crystal & space group & theory & remark & result \\
\hline
CuMg2K2(10-11) slab & R-3m & an ML model of the study of adsorption in HSE06 (starting from r²SCAN's structures) & - & HSE06 ΔE_ads(H) -0.3 eV \\
Mg2Ge3O8 & P4332 & ML-r2SCAN meta-GGA & without LO-TO splitting & highest phonon wavenumber at q = 0 (without LO–TO splitting) 777 cm^-1 \\